Surrogate-model predictions for real and hypothetical materials (not first-principles results)

When the junction between germanium and GaAsP (P fraction 0.25) grown on Ge(110) is calculated with ML-HSE06 + spin-orbit coupling (remark: this method failed a lab check), the valence band step from the second layer to the first layer is 0.66 eV.